Estimates from a network trained on simulations for possibly hypothetical materials.

Calculations on Cs3NbSe4 (Pnma, no. 62) (temperature: 300) with ML-r2SCAN+rVV10 yield an isotopically pure average lattice thermal conductivity at 300 K (r2SCAN, BTE) of 0.243 W/(m·K).

Calculations on P42/ncm AuI(001) on I-42d CuInSe2(110) with ML-r2SCAN+rVV10 with HSE06 band edges yield a valence-band edge of the film above that of the substrate of 0.13 eV.

Calculations on Ca3Cu12O48Sn16Sr (Fmm2, no. 42) with ML-HSE06 yield a predicted energy band gap of 3.22 eV.

Calculations on SmAuSi (P63/mmc) with ML-r2SCAN yield a plasma frequency of 3.14 eV.